Estimated by a model fitted to DFT

compound	space group	case	theory	result
zinc-blende GaP	-	S(i) in the +2 charge state	ML-estimated r2SCAN	migration energy 1.4 eV
SiC	F-43m	F atom at an interstitial site, q = +1, 3C	ML-predicted HSE06	rate-limiting migration barrier 2.7 eV
ZrO2	P42/nmc	+5 state of the Ta interstitial, tetragonal	ML-estimated r2SCAN	energy barrier for diffusion (excluding formation) 3.07 eV
quartz-type GeO2	-	+4 state of interstitial Mn	ML-predicted HSE06	migration energy 0.8 eV